Values estimated by a neural network for known or invented materials (not simulated directly):

At the ML model of a learned potential level, amorphous Se-As (48 at.% As, balance Se) shows a mass density of 4.26 g/cm3.

According to ML-HSE06 with spin–orbit coupling, InAs0.8125Sb0.1875/AlSb on GaSb(001) (remark: this method failed a lab check) has a conduction band offset (second layer relative to the first layer) of 1.37 eV.